A fitted model's guesses for materials that may not exist (not first-principles results)

Task: estimate the ML-DFT-r2SCAN result for crystalline Tl3W on top of a-Al2O3 (remark: a learned potential made the glass).
Answer: unrelaxed work of adhesion 0.50 J/m2

Task: estimate the ML-DFT-r2SCAN result for Co3Hf on amorphous HfO2 (remark: a learned potential made the glass).
Answer: unrelaxed work of adhesion 3.04 J/m2